Crystal & Theory & Dipole potential step across the interface [eV] \\
\hline
trigonal Pd$_3$P$_2$S$_8$(0001) covered by M'-type GdTaO$_4$(010) & ML-r2SCAN+rVV10 & 0.42 \\
t-HfO$_2$(001) covered by C-type Lu$_2$Si$_2$O$_7$(110) & ML-r2SCAN+rVV10 & -0.76 \\
cubic SrSe(100) covered by tetragonal CdZnTe$_2$(112) [zincblende (110)] & ML-r2SCAN+rVV10 & 1.10 \\
trigonal BaMg$_2$P$_2$(10$\bar{1}$1) covered by cubic Ca$_3$SnO(110) & ML-r2SCAN+rVV10 & -0.06 \\
B1 KF(100) covered by hexagonal InGaO$_3$(0001) & ML-r2SCAN+rVV10 & 1.26 \\
rhombohedral Ga$_2$O$_3$(10$\bar{1}$1) covered by orthorhombic K$_2$S$_3$(100), fit 2 & ML-r2SCAN+rVV10 & -0.58 \\
Pmmn Ag3Sn(100) on I-42m Zr3GeO8(101), fit 2 & ML-r2SCAN+rVV10 & 0.81 \\
orthorhombic Ba$_2$ZnSb$_2$(110) covered by cubic SrF$_2$(111) & ML-r2SCAN+rVV10 & 0.02 \\
tetragonal WO$_3$(001) covered by cubic C(110) & ML-r2SCAN+rVV10 & -0.81 \\
cubic InP(110) covered by hexagonal PbI$_2$(0001) & ML-r2SCAN+rVV10 & -0.26 \\
orthorhombic YF$_3$(010) covered by tetragonal SrNb$_4$O$_6$(001) & ML-r2SCAN+rVV10 & -0.45 \\
Cmcm Y3Ge4(001) on I-42m Cu2ZnSiTe4(110) & ML-r2SCAN+rVV10 & -1.53 \\
cubic BaSnO$_3$(100) covered by cubic GaN(110) & ML-r2SCAN+rVV10 & 0.90 \\
tetragonal Si$_3$Ge(112) [diamond structure (110)] covered by rhombohedral MoB$_2$(10$\bar{1}$4) & ML-r2SCAN+rVV10 & 0.05 \\
tetragonal SnO$_2$(110) covered by Mn5Si3-type Ti$_5$Si$_3$(10$\bar{1}$0), fit 2 & ML-r2SCAN+rVV10 & -2.08 \\
I-42d ZnGeP2(100) on Pnma Mg2SiO4(100) & ML-r2SCAN+rVV10 & 1.12 \\
Fm-3m Au(111) on I4/mmm Ba3In2O6(001) & ML-r2SCAN+rVV10 & 1.76 \\
Fm-3m Pb(100) on Fd-3m MgSc2S4(110), fit 2 & ML-r2SCAN+rVV10 & -0.63 \\
P42/m PdS(101) on R-3m CdCl2(0001) & ML-r2SCAN+rVV10 & 0.45 \\
orthorhombic LaOS(111) covered by cubic PbSe(100) & ML-r2SCAN+rVV10 & 1.08 \\
I41/amd BaCu2O2(001) on I-42d CdGeAs2(100) & ML-r2SCAN+rVV10 & -1.45 \\
hexagonal ZnO(11$\bar{2}$0) covered by cubic CsPbCl$_3$(110) & ML-r2SCAN+rVV10 & -0.14 \\
trigonal CaMg$_2$N$_2$(0001) covered by cubic TiPtSn(110) & ML-r2SCAN+rVV10 & 2.04 \\
cubic Ge(100) covered by hexagonal Hf(0001) & ML-r2SCAN+rVV10 & 0.19 \\